Learned estimates of DFT results for possibly hypothetical materials (not simulated directly)

1. tetragonal NbTe4(100) contact to 4H SiC(0001)B, fit 3: ML-r²SCAN+rVV10 with HSE06 band edges (remark: this method failed a lab check) hole barrier 1.46 eV
2. monoclinic Ag2Mg2Te3 (C2/m): ML-DFT (r2SCAN) longitudinal sound speed 3.24 km/s